Estimated by a model fitted to DFT

tetragonal RbAlF4 (001)/rhombohedral RhF3 (01-12) interface / surrogate r2SCAN+rVV10 / work of interfacial separation: 0.25 J m⁻²
cubic FeRh (110)/monoclinic Ta2Te3 (20-1) interface / surrogate r2SCAN+rVV10 / work of interfacial separation: 1.15 J m⁻²
P63/mmc Ti3Al(0001) on P-3m1 MgAl2C2(0001) / surrogate r2SCAN+rVV10 (remark: this method failed a lab check: work of separation) / work of interfacial separation: 2.34 J m⁻²
bcc Nb (100)/orthorhombic LaRh (010) interface / surrogate r2SCAN+rVV10 / work of interfacial separation: 2.39 J m⁻²
orthorhombic ZrSi (111)/tetragonal TiAl3 (101) interface / surrogate r2SCAN+rVV10 / work of interfacial separation: 2.59 J m⁻²
tetragonal TiAl (001)/hexagonal CdS (11-20) interface / surrogate r2SCAN+rVV10 (remark: this method failed a lab check: work of separation) / work of interfacial separation: 2.71 J m⁻²
P4/nmm HfSiS(001) on I4/mcm Ni2B(101) / surrogate r2SCAN+rVV10 / work of interfacial separation: 1.41 J m⁻²
tetragonal TiH2 (112)/trigonal SrMg2N2 (0001) interface / surrogate r2SCAN+rVV10 (remark: this method failed a lab check: work of separation) / work of interfacial separation: 2.01 J m⁻²
C-terminated ζ-Fe2N-type W2C (110)–Sc (0001) interface / surrogate r2SCAN+rVV10 (remark: this method has passed no lab check, and failed one on pairs that react) / work of separation (WoS): 4.23 J m⁻²
cubic Ir (100)/bcc V (100) interface / surrogate r2SCAN+rVV10 / work of interfacial separation: 6.4 J m⁻²
hexagonal WC (10-10)/spinel Mg2GeO4 (110) interface / surrogate r2SCAN+rVV10 (remark: this method failed a lab check: work of separation) / work of interfacial separation: 1.37 J m⁻²
L12 NbRh3 (111)/hexagonal LaGa2 (0001) interface / surrogate r2SCAN+rVV10 / work of interfacial separation: 3.76 J m⁻²